None of the values below was calculated or measured; each is a machine-learned estimate of what the named method would yield. Some random noise has been added.

The ML-estimated r2SCAN result for the segregation energy (dopant energy at the best interface site minus that inside the semiconductor) of the Lu/SiGe(001) interface with W at an interstitial site (remark: an idealized interface) is -1.7 eV.
Question: For interstitial Al added to a vacancy whose nearest neighbours include four C in germanium, what is the capture energy (drop in energy on adding one neutral interstitial to the neutral cluster) in ML-estimated HSE06? Answer: 5.8 eV.
For substitutional H on the Se site with one O atom adsorbed on the sheet as its nearest neighbour in monolayer WSe2, the binding energy (drop in energy from two distant neutral defects to one neutral pair) at the ML-estimated HSE06 level of theory is 2.90 eV.
The ML-estimated r2SCAN+rVV10 value of the relaxed work of separation (cost per unit area of detaching the film, with the impurity on the more favourable face) for a film of Be(0001) on YB2(10-11) (aluminium diboride structure) with 0.11 ML of N at the interface (remark: this method has passed no lab check, and failed one on pairs that react) is 2.5 J/m2.
Note that the ML-estimated HSE06 interstitial trapping energy (energy before capture minus energy after, neutral charge states throughout) for the defect in Si (Fd-3m) made by adding one Mo atom in an interstitial position to a vacancy with two Ge on neighbouring lattice sites is about 2.8 eV.
At the ML-estimated r2SCAN level, the work of separation (relaxed, with the impurity staying on whichever surface gives the lower energy) for the TiN(001)/Zr-ended orthorhombic perovskite-type SrZrO3(010) interface after the addition of a sheet density of 1.3e15 S atoms per cm² (remark: not checked against measurements) is about 0.3 J/m2.
If you need the pair binding energy (neutral charge states, negative if unbound) for the Cr interstitial with an interstitial Na atom as its nearest neighbour in Ga2O3, ML-estimated HSE06 gives 0.6 eV.
The segregation energy (negative when the best interface site is more stable than a site inside the semiconductor) obtained with ML-estimated r2SCAN for substitutional S on the Si site at the junction of PtSn2 and Si(001) (remark: an idealized interface) is -2.24 eV.
Checked the ML-estimated HSE06 binding energy (drop in energy from two distant neutral defects to one neutral pair) for bixbyite In2O3 containing the C interstitial and substitutional P on the In site as nearest neighbours and got about 1.03 eV.
Estimated relaxed work of separation (cost per unit area of detaching the film, with the impurity on the more favourable face) for In(101) on TiSi-ended Ti5Si3(0001) (Mn5Si3 structure) with 11.8 atoms/nm² of F between them (remark: this method has passed no lab check, and failed one on pairs that react) (ML-estimated r2SCAN+rVV10): about 0.8 J/m2.
